# Values estimated by a neural network (not calculations)

Crystal & Symmetry & Method & Result \\
\hline
K3Pu2S6Tl & I-4m2 & ML-HSE06 hybrid DFT & estimated bandgap 0.88 eV \\
ZrP2 & I4/mcm & ML-r2SCAN meta-GGA & plasma energy 2.73 eV \\